Learned estimates of DFT results for real and hypothetical materials (not simulated directly).

ML-HSE06 + SOC predicts that the junction between Ga$_{0.25}$In$_{0.75}$As and In$_{0.375}$Al$_{0.625}$As$_{0.6875}$Sb$_{0.3125}$, (110) orientation, at the in-plane lattice constant of In$_{0.9375}$Ga$_{0.0625}$P (remark: this method failed a lab check) has a ΔE$_v$ (In$_{0.75}$Ga$_{0.25}$As relative to In$_{0.375}$Al$_{0.625}$As$_{0.6875}$Sb$_{0.3125}$) of 0.0 eV. ML-r2SCAN meta-GGA predicts that BaFe2S4 (space group Cccm) has an average linear thermal expansion coefficient at 300 K of 13 10⁻⁶/K. ML-r²SCAN+rVV10 predicts that glassy Ta$_{0.51}$H$_{0.49}$ (ρ = 1.337 g/cm³) (remark: a learned potential made the glass) has a modulus of elasticity in tension of 103 GPa. ML-r2SCAN meta-GGA predicts that cubic Li$_2$TlAl (space group #216) has an average linear thermal expansion coefficient at 300 K of 27 10⁻⁶/K. ML-r²SCAN+rVV10 with HSE06 band edges gives ScF$_3$(110) (Pm$\bar{3}$m) grown on AlAs(110) (F$\bar{4}$3m) a ΔE$_v$ (ScF$_3$ relative to AlAs) of -6.1 eV. ML-r2SCAN meta-GGA gives triclinic Na$_2$LiIn$_3$Se$_3$S$_3$ (space group #2) a shear modulus of 19 GPa. ML-r2SCAN meta-GGA predicts that rhombohedral Sr$_2$Ca(PSe$_4$)$_2$ (space group #166) has a bulk elastic modulus of 30 GPa. ML-r²SCAN+rVV10 predicts that Al$_3$Sc(111) on top of Sc$_2$O$_3$(110) (remark: this method failed a lab check) has an interfacial cleavage energy of 1.1 J/m².